Within ML-r2SCAN, Hf2Ni2Ga (P4/mbm) is found to have an elastic tensor component C12 of 115 GPa.

ScNbCoSi (F-43m) was studied in ML-r2SCAN, where its elastic tensor component C12 equals 130 GPa.

Y3Mg2InIrRh2 (P2_1/m) was studied in ML-r2SCAN, where its elastic tensor component C12 equals 76 GPa.

Within ML-r2SCAN, SrP2O6 (strontium metaphosphate) (P-31m) is found to have an elastic tensor component C12 of 122 GPa.

Within ML-r2SCAN, Mg4Cu (P4/mmm) is found to have an elastic tensor component C12 of 26 GPa.

Within ML-r2SCAN, NiCo2Zn (P4/mmm) is found to have an elastic tensor component C12 of 128 GPa.

Within ML-r2SCAN+U, Nb3V(AsO4)6 (P1) is found to have an elastic tensor component C12 of 31 GPa.

Cd3O5F (P-1) was studied in ML-r2SCAN+U, where its elastic tensor component C12 equals 81 GPa.

Within ML-r2SCAN+U, LiMn(SO4)(OH) (lithium manganese hydroxysulfate) (P2_1/c) is found to have an elastic tensor component C12 of 40 GPa.

Within ML-r2SCAN, Ta3Al5Te12Pd3 (I4/mmm) is found to have an elastic tensor component C12 of 30 GPa.

CeCo2In2 (I4/mmm) was studied in ML-r2SCAN, where its elastic tensor component C12 equals 48 GPa.

Within ML-r2SCAN, Sr2RhSb2 (C2/m) is found to have an elastic tensor component C12 of 35 GPa.

Within ML-r2SCAN, PdCu5Zn6 (P-3m1) is found to have an elastic tensor component C12 of 116 GPa.

Within ML-r2SCAN+rVV10, ZnAl2Te4 (I-42m) is found to have an elastic tensor component C12 of 30 GPa.

Within ML-r2SCAN, CuCa(SO4)2 (P-1) is found to have an elastic tensor component C12 of 46 GPa.

Na5SmMo4O16 (I4_1/a) was studied in ML-r2SCAN, where its elastic tensor component C12 equals 37 GPa.